crystal & symmetry & system & method & remark & result \\
\hline
La$_6$ZrZn$_3$PdPt & P2$_1$/c & - & ML-DFT (r2SCAN) & - & predicted band gap 0.00 eV \\
TiNi$_9$Sn$_2$ & P4/mmm & - & ML-DFT (r2SCAN) & - & rigidity modulus 92 GPa \\
amorphous Mg41Al37Ta22 oxide & - & - & ML-DFT (r2SCAN) & a learned potential made the glass & formation energy -2.99 eV atom⁻¹ \\
Pnma PtSi(100)/Immm V$_3$B$_4$(112) & - & - & ML-r2SCAN+rVV10 & this method failed a lab check & work per unit area to separate the interface into two free surfaces 3.54 J/m2 \\
La$_2$Co$_{15}$Ga$_2$ & R-3m & (10-14)-oriented surface & ML-DFT (r2SCAN) & - & specific surface energy 1.75 J/m2 \\
amorphous Ge84Si16 oxide & - & - & ML-r2SCAN+rVV10 & a learned potential made the glass & density (d) 3.39 g/cc \\
Zr4LuO2 & Cmcm & - & ML-DFT (PBEsol) & - & heat of formation -1.67 eV atom⁻¹ \\
Ni$_4$Pt$_4$Bi & I4/mmm & (112)-oriented surface & ML-RPBE & - & RPBE ΔE$_{ads}$(*H) -0.41 eV \\
GaAl$_3$N$_4$ & P-43m & Si-for-Ga substitution (Si$_{Ga}$), in the growth that favours it most & ML-r2SCAN with HSE06 band edges & further charges may be stable & defect formation enthalpy with the Fermi energy at midgap -0.55 eV \\
amorphous SiO$_2$/HfO$_2$ with a mixed-oxide dipole layer (50% Ba, 50% Zr, 3.6×10¹⁴ cations/cm²) & - & - & ML-DFT (r2SCAN) & a learned potential made the glass; this method failed a lab check; the HfO2 is largely crystalline & V$_{th}$ shift -0.860 V \\
Se-Si-As glass (12 at.% Si and 4 at.% As, balance Se) & - & - & an ML model of a learned potential & - & mass per unit volume 3.74 g/cc \\
Mg$_3$BeAl$_{16}$Te$_4$As$_{16}$ & P2$_1$/m & - & ML-HSEsol & - & high-frequency dielectric constant 7.79 \\